RbB2S4 (space group I-42d) was studied in ML-DFT-r2SCAN, where its negative ratio of transverse to axial strain equals 0.278.
Within ML-r2SCAN+rVV10 with HSE06 band edges, Fm-3m Ag(100) on F-43m AlSb(110) (remark: this method failed a lab check) is found to have a hole Schottky barrier of 0.52 eV.